ML estimates (not first-principles results):

Crystal	Space group	Functional	Imaginary part of the dielectric constant at a wavelength of 633 nm
ScAu3Pd2	P-3m1	ML-r²SCAN	18
Sr2TaNi7P3	I-4m2	ML-r²SCAN	18
Ca4YZn2InAu	Cm	ML-r²SCAN	12
SrRh4Pt12	Im-3	ML-r²SCAN	25
Sr2MgSi7	P-4m2	ML-r²SCAN	17
Sr2IrInC	P4/mmm	ML-r²SCAN	11
Mn2Fe2Rh5	P4/m	ML-r²SCAN	34
CaZn4Sn3	P4/mmm	ML-r²SCAN	28
LaGe3	Pm-3m	ML-r²SCAN	25
Ca2AuSn3	Fmmm	ML-r²SCAN	23
Y10Mg21Sc14	P-3m1	ML-r²SCAN	16
Ca4Ag2Ge	R-3m	ML-r²SCAN	16
Pd2Cu3	Immm	ML-r²SCAN	18
Dy2Ir2Pb	P4/mbm	ML-r²SCAN	22
RuGaAl	Pnma	ML-r²SCAN	16
Sr2Ir4ZnGe3	Cm	ML-r²SCAN	20
Ti2Pd3Cu2	R-3m	ML-r²SCAN	21
SrZnPdBi2	P21/m	ML-r²SCAN	15
ScPt2ZnAs2	Pmmm	ML-r²SCAN	16
ScCu2Si2	P4/nmm	ML-r²SCAN	24
TaRu3	Pm-3m	ML-r²SCAN	25
V6Pt2Ga3	R-3m	ML-r²SCAN	27
MgSb2	I4/mcm	ML-r²SCAN	20
Mg2Zn11	Pm-3	ML-r²SCAN	42